Estimates for ideal, clean interfaces

RbYS₂(10-14) grown on SrF₂(110) was studied in ML-r2SCAN+rVV10, where its separation work equals 0.8 J m-2.

Within ML-r2SCAN+rVV10, ZrRh₃(111) grown on AuSn₄(010) is found to have a separation work of 2.8 J m-2.

Within ML-r2SCAN+rVV10, NbSe₂(0001) grown on Zr₅Te₆(10-10) is found to have a separation work of 0.5 J m-2.

Within ML-r2SCAN+rVV10, Be(0001) on Ga2O3(010) (β-gallia structure) (remark: this method failed a lab check: a work of adhesion's change between two substrates) is found to have an ideal work of separation (W_sep) of 2.3 J m-2.